Predictions of a model fitted to DFT for possibly hypothetical materials

Crystal & Symmetry & Method & ħω_p [eV] \\
\hline
BaCr$_8$Cu$_3$Te$_{16}$ & R3m, rhombohedral & ML-r2SCAN & 1.7 \\
MnAlSiRh3 & Cc & ML-r2SCAN & 3.1 \\
CoMg$_7$MnW$_7$ & Im$\bar{3}$m, cubic & ML-r2SCAN & 3.3 \\
CuPd$_6$Zr & P4/mmm, tetragonal & ML-r2SCAN & 4.3 \\
AuMg4In8 & I4/mmm & ML-r2SCAN & 6.4 \\
antiperovskite NNi$_3$Pd & - & ML-r2SCAN & 3.7 \\
Ni$_2$ScTb$_2$ & R$\bar{3}$, rhombohedral & ML-r2SCAN & 2.2 \\
AgAs$_3$Ca$_2$Ni$_2$Pd$_2$ & Cm, monoclinic & ML-r2SCAN & 3.6 \\
Sm$_{11}$Mg$_9$Ni$_5$MoPt & R$\bar{3}$, no. 148 & ML-r2SCAN & 1.9 \\
LaPd2Ag & C2/m & ML-r2SCAN & 3.7 \\
Ca$_9$Ga$_9$In$_6$Zn$_4$ & P$\bar{4}$m2, tetragonal & ML-r2SCAN & 3.2 \\
Ag$_4$InSr & F$\bar{4}$3m, cubic & ML-r2SCAN & 4.7 \\